{"compound": "trigonal cesium strontium indium chloride CsSrInCl6", "space_group": "#163", "method": "ML-r²SCAN+U+rVV10", "electron density of states mass [m_e]": 0.94}
{"compound": "C2H2BF3IN", "space_group": "P21/c", "method": "ML-r²SCAN+rVV10", "electron density of states mass [m_e]": 10.6}
{"compound": "CsBiZn2Br8", "space_group": "R-3", "method": "ML-r²SCAN+rVV10", "electron density of states mass [m_e]": 2.22}
{"compound": "triclinic C28H12F4Cl4O2S2", "space_group": "#2", "method": "ML-r²SCAN+rVV10", "electron density of states mass [m_e]": 6.0}
{"compound": "trigonal manganese yttrium oxide MnY2O8", "space_group": "#147", "method": "ML-r²SCAN+U+rVV10", "electron density of states mass [m_e]": 7.9}
{"compound": "trigonal rubidium sodium manganese bromide Rb3NaMn2Br8", "space_group": "#164", "method": "ML-r²SCAN+U+rVV10", "electron density of states mass [m_e]": 0.39}
{"compound": "NiSr5S6", "space_group": "C2/m", "method": "ML-r²SCAN+rVV10", "electron density of states mass [m_e]": 6.5}
{"compound": "C6H4Cl2MnO2", "space_group": "P21/c", "method": "ML-r²SCAN+rVV10", "electron density of states mass [m_e]": 8.3}